Cs4K2SbIrBr12 (space group Imm2), missing cesium atom (VCs) by ML-DD-RSH-CAM (remark: further charges may be stable) → transition level above valence band (0/-1) 1.50 eV
CaYGaO4 (space group Cmcm), (110) surface, from the bulk band edges by ML-HSE06 → ionization energy 5.72 eV
BiOBr monolayer in contact with Os(0001) by ML-r2SCAN+rVV10 → unrelaxed work of separation 0.50 J/m²
LiFeO2 (space group I41/amd), (103) surface by an ML model of the study of adsorption in HSE06+D4 (starting from r2SCAN's structures) → adsorption energy of O by HSE06+D4 2.71 eV
Tl9Hg3Ir4 (space group Pmmn), (201) surface by ML-r2SCAN → work function 3.78 eV
RbHo2Cu3S5 (space group Cmcm), missing holmium atom (VHo) by ML-r2SCAN with HSE06 band edges (remark: further charges may be stable; 4f levels left out) → transition level above valence band (+1/0) 0.22 eV
NbCoNiRh (space group Pmmm), (021) surface by ML-RPBE → adsorption energy of H by RPBE -0.64 eV
amorphous Si71B29 oxynitride with 43% N by ML-r2SCAN (remark: a learned potential made the glass) → static dielectric constant 5.17